Rough figures, taken from calculations and perturbed at random

Q: What does approximate HSE give for the O-P pair (O_{S}–P_{S}) in molybdenite (MoS2) [P63/mmc, no. 194]?
A: The binding energy (positive if they attract) (between neutral defects) is 0.07 eV.

Task: estimate the approximate HSE result for the Be-C pair (Be_{C}–C_{i}) in diamond (C) (remark: Be_C–C_i(+2) has rearranged away from the named sites).
Answer: binding energy (positive if they attract) (Fermi level at the valence band's top) 10.61 eV